Crystal, Theory, Remark, Predicted band gap energy by the Tauc method [eV]
amorphous Ge45Ag32Ca15Hf8 oxide, ML-r2SCAN with HSE06's shift, a learned potential made the glass; this method failed a lab check, 3.38
"non-crystalline Sb-Te-B-Si (30 at.% Te, 10 at.% B and 9 at.% Si, balance Sb)", ML-r2SCAN with HSE06's shift, a learned potential made the glass; this method failed a lab check, 0.45
amorphous Si28Sb5Sn6Te61, ML-r2SCAN with HSE06's shift, a learned potential made the glass; this method failed a lab check, 1.01
"non-crystalline SiBON (30.9 at.% Si, 5.5 at.% B, 50.9 at.% O and 12.7 at.% N)", ML-r2SCAN with HSE06's shift, a learned potential made the glass; this method failed a lab check, 5.79
amorphous Ta0.53Hf0.26Zr0.21O2.27, ML-r2SCAN with HSE06's shift, a learned potential made the glass; this method failed a lab check, 4.80
non-crystalline tin aluminum zinc oxide (Sn0.73Al0.14Zn0.13O1.8), ML-r2SCAN with HSE06's shift, a learned potential made the glass; this method failed a lab check, 2.39
amorphous Al28B27Ca25Na20 oxide, ML-r2SCAN with HSE06's shift, a learned potential made the glass; this method failed a lab check, 5.65
non-crystalline lanthanum aluminum hafnium oxide (La0.45Al0.28Hf0.27O1.635), ML-r2SCAN with HSE06's shift, a learned potential made the glass; this method failed a lab check, 5.58
non-crystalline Ga-Ta-Al-O (cation ratio Ga:Ta:Al = 81:12:7), ML-r2SCAN with HSE06's shift, a learned potential made the glass; this method failed a lab check, 4.10
non-crystalline IGTO (Sn:Ga:In = 50:27:23), ML-r2SCAN with HSE06's shift, a learned potential made the glass; this method failed a lab check, 2.33
"non-crystalline Te-W-Ge (10 at.% W and 4 at.% Ge, balance Te)", ML-r2SCAN with HSE06's shift, a learned potential made the glass; this method failed a lab check, 0.65
"non-crystalline Se-Te-Ga (30 at.% Te and 11 at.% Ga, balance Se)", ML-r2SCAN with HSE06's shift, a learned potential made the glass; this method failed a lab check, 0.85
"non-crystalline Sb-Te-Ti (36 at.% Te and 20 at.% Ti, balance Sb)", ML-r2SCAN with HSE06's shift, a learned potential made the glass; this method failed a lab check, 0.81
non-crystalline Y-Si-O (cation ratio Y:Si = 91:9), ML-r2SCAN with HSE06's shift, a learned potential made the glass; this method failed a lab check, 5.33
amorphous Pb50Bi28Nb14W8 oxide, ML-r2SCAN with HSE06's shift, a learned potential made the glass; this method failed a lab check, 3.16
"non-crystalline AlSiYHfON (13.8 at.% Al, 12.5 at.% Si, 7.9 at.% Y, 7.5 at.% Hf, 29.1 at.% O and 29.1 at.% N)", ML-r2SCAN with HSE06's shift, a learned potential made the glass; this method failed a lab check, 4.06
non-crystalline Hf-Al-Ti-O (cation ratio Hf:Al:Ti = 83:10:7), ML-r2SCAN with HSE06's shift, a learned potential made the glass; this method failed a lab check, 4.48
"non-crystalline Ge-Se-Te-Sn (23 at.% Se, 13 at.% Te and 9 at.% Sn, balance Ge)", ML-r2SCAN with HSE06's shift, a learned potential made the glass; this method failed a lab check, 0.40
amorphous Si13In34Se53, ML-r2SCAN with HSE06's shift, a learned potential made the glass; this method failed a lab check, 1.14
non-crystalline Ti-Ge-Si-O (cation ratio Ti:Ge:Si = 55:32:13), ML-r2SCAN with HSE06's shift, a learned potential made the glass; this method failed a lab check, 4.38
"non-crystalline Ge-Te-Sb (41 at.% Te and 10 at.% Sb, balance Ge)", ML-r2SCAN with HSE06's shift, a learned potential made the glass; this method failed a lab check, 0.34
non-crystalline tantalum titanium oxide (Ta0.57Ti0.43O2.285), ML-r2SCAN with HSE06's shift, a learned potential made the glass; this method failed a lab check, 4.27
amorphous Hf34Al31Si29La6 oxynitride with 5% N, ML-r2SCAN with HSE06's shift, a learned potential made the glass; this method failed a lab check, 5.43
non-crystalline silicon calcium tantalum oxide (Si0.54Ca0.3Ta0.16O1.78), ML-r2SCAN with HSE06's shift, a learned potential made the glass; this method failed a lab check, 5.50
"non-crystalline Te-Ge-As (14 at.% Ge and 10 at.% As, balance Te)", ML-r2SCAN with HSE06's shift, a learned potential made the glass; this method failed a lab check, 0.63
non-crystalline yttrium tellurium niobium oxide (Y0.48Te0.47Nb0.05O1.785), ML-r2SCAN with HSE06's shift, a learned potential made the glass; this method failed a lab check, 3.88
amorphous Ge18Sb10Se72, ML-r2SCAN with HSE06's shift, a learned potential made the glass; this method failed a lab check, 1.64
"non-crystalline GaSiON (23.7 at.% Ga, 17.9 at.% Si, 32.7 at.% O and 25.7 at.% N)", ML-r2SCAN with HSE06's shift, a learned potential made the glass; this method failed a lab check, 3.70
amorphous Ti87La13 oxide, ML-r2SCAN with HSE06's shift, a learned potential made the glass; this method failed a lab check, 4.09
non-crystalline magnesium zirconium oxide (Mg0.71Zr0.29O1.29), ML-r2SCAN with HSE06's shift, a learned potential made the glass; this method failed a lab check, 5.19
amorphous N51Al23Zr18Mg8 oxide, ML-r2SCAN with HSE06's shift, a learned potential made the glass; this method failed a lab check, 4.50
amorphous Hf50La39Al11 oxynitride with 86% N, ML-r2SCAN with HSE06's shift, a learned potential made the glass; this method failed a lab check, 2.82